Properties predicted by machine learning for known or invented materials (not first-principles results):

orthorhombic ordered Cs0.5Li0.5LaO2 in Cmcm by ML-r2SCAN+SOC -> coefficient α of the SOC-induced valence-band spin splitting 0.0000 eV Å
Pr2Hf2O7 in P3221 by ML-r2SCAN+SOC -> coefficient α of the SOC-induced valence-band spin splitting 0.1071 eV Å
CaMg(HfO3)2 in R-3 by ML-r2SCAN+SOC -> coefficient α of the SOC-induced valence-band spin splitting 0.0000 eV Å
monoclinic Li24Zr6O19(O2)5 in Cm by ML-r2SCAN+SOC -> coefficient α of the SOC-induced valence-band spin splitting 0.0569 eV Å
monoclinic BaCaMgAs2 in P21 by ML-r2SCAN+SOC -> coefficient α of the SOC-induced valence-band spin splitting 0.3098 eV Å
monoclinic Si14H6Br2S4 in P21/c by ML-r2SCAN+SOC -> coefficient α of the SOC-induced valence-band spin splitting 0.0000 eV Å
monoclinic Sc2Ti2O5Se2 in Pm by ML-r2SCAN+SOC -> coefficient α of the SOC-induced valence-band spin splitting 0.0980 eV Å
Rb4CsReO6 in C2/m by ML-r2SCAN+SOC -> coefficient α of the SOC-induced valence-band spin splitting 0.0000 eV Å
Rb2Ge2S5 in C2/c by ML-r2SCAN+SOC -> coefficient α of the SOC-induced valence-band spin splitting 0.0000 eV Å
triclinic Rb2TiTe3 in P-1 by ML-r2SCAN+SOC -> coefficient α of the SOC-induced valence-band spin splitting 0.0000 eV Å
monoclinic Cs2Ag2ThSe4 in C2/m by ML-r2SCAN+SOC -> coefficient α of the SOC-induced valence-band spin splitting 0.0000 eV Å
orthorhombic NaMg2F5 in Cmcm by ML-r2SCAN+SOC -> coefficient α of the SOC-induced valence-band spin splitting 0.0000 eV Å
Nb4Cd3Cu6Ge3Ru2S24 in I-42m by ML-r2SCAN+SOC -> coefficient α of the SOC-induced valence-band spin splitting 0.0715 eV Å
triclinic Ca2PdI8 in P-1 by ML-r2SCAN+SOC -> coefficient α of the SOC-induced valence-band spin splitting 0.0000 eV Å
SrGa2Se4 in Cccm by ML-r2SCAN+SOC -> coefficient α of the SOC-induced valence-band spin splitting 0.0000 eV Å
C17Br12Nb4O in P-1 by ML-r2SCAN+SOC -> coefficient α of the SOC-induced valence-band spin splitting 0.0000 eV Å
monoclinic Mn3PI3 in Pm by ML-r2SCAN+SOC -> coefficient α of the SOC-induced valence-band spin splitting 0.1182 eV Å
Mg2VN3 in Cc by ML-r2SCAN+SOC -> coefficient α of the SOC-induced valence-band spin splitting 0.0662 eV Å
Na4Ca4Y6U2S23 in P3m1 by ML-r2SCAN+SOC -> coefficient α of the SOC-induced valence-band spin splitting 0.0729 eV Å
K2NaBiCl6 in P21/c by ML-r2SCAN+SOC -> coefficient α of the SOC-induced valence-band spin splitting 0.0000 eV Å
triclinic C7H12O10OsSe in P-1 by ML-r2SCAN+SOC -> coefficient α of the SOC-induced valence-band spin splitting 0.0000 eV Å
triclinic Cs5Sb2TeNO3F14 in P-1 by ML-r2SCAN+SOC -> coefficient α of the SOC-induced valence-band spin splitting 0.0000 eV Å
rhombohedral Pb3Bi2S6 in R-3m by ML-r2SCAN+SOC -> coefficient α of the SOC-induced valence-band spin splitting 0.0000 eV Å
monoclinic Rb5NaH6 in C2/m by ML-r2SCAN+SOC -> coefficient α of the SOC-induced valence-band spin splitting 0.0000 eV Å